Estimates, from a fitted model

For each compound: ML-estimated thermal conductivity [W/(m K)]; ML-estimated bulk modulus [GPa]
Ti5Sb2Ge | 5.4 120
La4Se3 (Pnnm) | 4.4 60
ZnGeSb2 (I-42d) | 7.1 57
Al5Nd3O12 | 8 180
ScSmSb | 7.9 70
Tb2Er2Lu2Si6O21 | 3.7 160
EuTi0.95Ta0.05O3 | 3.6 180
SrMgZn0.3Ni0.7F6 | 2.1 75
InOsV | 9 180
Hf0.9Pt0.1S3 | 3.7 41
GdFeSe2O | 1.7 69
Cd0.5Mg0.5O | 7.9 150
Y0.99Gd0.01Al5.9 | 33 78
SnHgAg2Te4 | 0.80 40
Sr4GdAl3O10 | 1.6 110
Nb2Ga8O17 | 3.1 150
Y6FeAs2 | 1.8 67
Nb2Al2SrO8F2 (P212121) | 1.6 100
NiGdMg (P-62m) | 14 58
Cs2I4Mg | 0.43 11
SrBrPbBiS3 | 0.60 36
Si2Zn3Te6 (P-31c) | 1.9 31
RbCaCl3 | 1.6 24
Sc0.03Al0.97N | 35 200
Lu3Cs3As2O9 | 1.3 59
SrH2O2 (P-3m1) | 8 31
Cd0.8Sr0.2F2 | 1.5 90
AgLaSeO | 1.8 73
Al0.97In0.03As | 32 73
Ta4Ca5O15 (P-3c1) | 1.9 140
GdSbO4 | 5.7 150
TiRb5P3 | 1.0 20